A machine-learned model estimated all of the following values to approximate the stated functional; they are not calculations or measurements. Some random noise has been added.

Estimated interstitial trapping energy (energy before capture minus energy after, neutral charge states throughout) for the Mo_i defect added to a monovacancy with two Se substituted in its first shell in Ge (ML-HSE06): 1.7 eV.
The table lists the ML-r2SCAN+rVV10 relaxed film-substrate work of separation for Cr(110) in contact with Zr-ended SrZrO3(101) (orthorhombic perovskite structure) across an interface containing 4.5e14 H atoms per square centimetre (remark: this method failed a lab check: a work of adhesion's change between two substrates) as 1.3 J/m2.
Property: interstitial-to-cluster binding energy; system: a vacancy whose nearest neighbours include four Te in Si with interstitial Cu attached (remark: all defects neutral); ML-HSE06 value: 0.8 eV.
In ML-HSE06, the pairwise binding energy associated with Re substituting for Ge paired with vanadium substituting for Si at nearest-neighbour distance in SiGe, ordered as zinc blende (the real alloy is random) (remark: all defects neutral) is about 2.27 eV.
ML-HSE06 | the Ni_i defect in the first coordination shell of substitutional Mg on the C site in diamond | defect-pair binding energy (all species neutral, positive for attraction) | 8.3 eV
The interfacial segregation energy that ML-r2SCAN assigns to a single N interstitial where amorphous Dy0.9Si0.1O1.55 meets SiGe(001) (remark: an idealized interface; a learned potential made the glass) is about -1.20 eV.
In this work, the pairing energy (isolated neutral defects minus neutral pair, positive if bound) for the nearest-neighbour pair of the Ta-on-Sn substitution and a single Cl atom replacing O in SnO at the ML-HSE06 level is 0.0 eV.
Result for Cu(001) on pseudobrookite-type Ta3N5(110) with S at a coverage of 2/3 ML where the two meet (remark: not checked against measurements), ML-r2SCAN level, work of separation (relaxed separated slabs minus the joined interface, per unit area, with the impurity on its preferred side): about 0.08 J/m2.
[ML-r2SCAN] The best-site segregation energy for the YB2/Si(111) interface with Sn on the Si sublattice (remark: an idealized interface) is about -0.21 eV.
Method: ML-HSE06; property: neutral-pair binding energy; structure: the nearest-neighbour pair of the Al_Ge substitutional defect and Bi on the Si sublattice in SiGe, ordered as zinc blende (the real alloy is random); value: 1.23 eV.
Evaluating the dopant segregation energy (best interface site relative to the semiconductor interior, negative if the interface is preferred) for the Mg-on-Si substitution in the interfacial region of W/Si(111) (remark: an idealized interface) with ML-r2SCAN gives -2.4 eV.
Q: What is the ML-r2SCAN+rVV10 work of separation after relaxation for the Ni(111)/VN(110) (rock salt structure) interface with 10.1 atoms/nm² of H (remark: this method has passed no lab check, and failed one on pairs that react)? A: 2.5 J/m².
